compound  theory  n-type barrier height [eV]
Ni(001)/BN(0001) (layered boron nitride structure) interface  ML-r2SCAN+rVV10 with HSE06 band edges  2.82
Bi(0001) on LaScO3(010) (orthorhombic perovskite structure)  ML-r2SCAN+rVV10 with HSE06 band edges  2.87
Ag(111)/SiO2(001) (α-cristobalite structure) interface  ML-r2SCAN+rVV10 with HSE06 band edges  3.51
Sr(111)/NaTaO3(010) (orthorhombic perovskite type) interface  ML-r2SCAN+rVV10 with HSE06 band edges  -0.08
Zr(0001)/Al2O3(0001) (corundum structure) interface  ML-r2SCAN+rVV10 with HSE06 band edges  3.86
Ga(010)/ZrSiO4(101) (zircon type) interface  ML-r2SCAN+rVV10 with HSE06 band edges  2.47
Re(0001)/Al2SiO5(001) (andalusite type) interface  ML-r2SCAN+rVV10 with HSE06 band edges  3.58
Re(0001) on MgWO4(−111) (wolframite structure)  ML-r2SCAN+rVV10 with HSE06 band edges  0.94
In(101)/LiCl(110) (rock salt type) interface  ML-r2SCAN+rVV10 with HSE06 band edges  3.70
AgMg(110)/Hf-terminated SrHfO3(010) (orthorhombic perovskite type) interface  ML-r2SCAN+rVV10 with HSE06 band edges  1.77
Be(0001)/MgO(110) (rock salt type) interface  ML-r2SCAN+rVV10 with HSE06 band edges  2.75
Os(0001)/LiYF4(112) (scheelite type) interface  ML-r2SCAN+rVV10 with HSE06 band edges  4.47
Pd(111)/GaPO4(01−12) (berlinite type) interface  ML-r2SCAN+rVV10 with HSE06 band edges  2.86
AgMg(110)/ZrSiO4(100) (zircon type) interface  ML-r2SCAN+rVV10 with HSE06 band edges  1.40
Ni(001)/CaZrO3(001) (orthorhombic perovskite type) interface  ML-r2SCAN+rVV10 with HSE06 band edges  1.85
Tl(0001)/Li3PO4(110) (lithiophosphate type) interface  ML-r2SCAN+rVV10 with HSE06 band edges  4.40
Ag(001) on Ga2O3(0001) (corundum structure)  ML-r2SCAN+rVV10 with HSE06 band edges  1.72
Li(110)/GeO2(110) (rutile structure) interface  ML-r2SCAN+rVV10 with HSE06 band edges  0.18
Al3Sc(111)/CdF2(110) (fluorite type) interface  ML-r2SCAN+rVV10 with HSE06 band edges  0.01
W(110)/V2O5(001) (shcherbinaite type) interface  ML-r2SCAN+rVV10 with HSE06 band edges  0.37
In(101)/LaGaO3(010) (orthorhombic perovskite type) interface  ML-r2SCAN+rVV10 with HSE06 band edges  2.39
Ni(001)/BaF2(110) (fluorite type) interface  ML-r2SCAN+rVV10 with HSE06 band edges  3.48
Ni(111)/Ta2O5(110) (B-type pentoxide type) interface  ML-r2SCAN+rVV10 with HSE06 band edges  1.87
Ni(111)/TiO2-terminated SrTiO3(001) (cubic perovskite type) interface  ML-r2SCAN+rVV10 with HSE06 band edges  0.40